Approximate values from a learned model (not first-principles results)

* AgNpO2(CO3) (space group No. 194): ML-r²SCAN energy offset ΔE to the next same-spin valence band 0.00 eV
* SrLa2Te9Ir8Pd16 (space group No. 8): ML-r²SCAN interband part of Im ε(ω) at a photon energy of 5 eV 7.3
* BeGaF5 (space group No. 71): ML-r²SCAN energy separation between the two lowest conduction bands 3.9 eV
* Hf3Mo2C (space group No. 213): ML-r²SCAN calculated density 12 g/cm³